Estimates from a network trained on simulations for real and hypothetical materials (not simulated directly).

## ML GaS contacted by HfN(100)
ML-r2SCAN+rVV10 results
unrelaxed work of separation: 1.91 J/m²

## ML WSe2 contacted by TiS2
ML-r2SCAN+rVV10 results
unrelaxed work of separation: 0.31 J/m²